Compound & Symmetry & System & Functional & Remark & Result \\
\hline
La3Be on amorphous SiO2 & - & - & ML-r2SCAN & a learned potential made the glass; this method failed a lab check & effective workfunction Φ_eff 3.13 eV \\
ZnBa2TeO6 & Fm-3m, no. 225 & (110)-oriented surface, from the bulk band edges & ML-r2SCAN & - & IP 6.60 eV \\
dimolybdenum boride & P-31m, no. 162 & - & ML-r2SCAN & - & average linear thermal expansion coefficient at room temperature 5.5 ×10⁻⁶ K⁻¹ \\
trigonal SnS2 (0001)/rhombohedral CuAlO2 (01-12) junction & - & - & ML-r2SCAN+rVV10 with HSE06 band edges & - & ΔE_v (SnS2 relative to CuAlO2) -1.13 eV \\
Ga2InNaTe2Br9 & P21/c, no. 14 & - & ML-r2SCAN & - & electronic dielectric permittivity ε_el (r2SCAN meta-GGA) 3.94 \\
TaB2/diamond (110) & - & - & ML-r2SCAN with HSE06 band edges & this method failed a lab check & n-type Schottky barrier 4.42 eV \\
cadmium(II) selenide & P2/m, no. 10 & - & ML-r2SCAN+rVV10 & - & bulk modulus 42.9 GPa \\
Co3Ca2O8 & C2/m, no. 12 & - & ML-PBEsol & - & estimated energy band gap 0.00 eV \\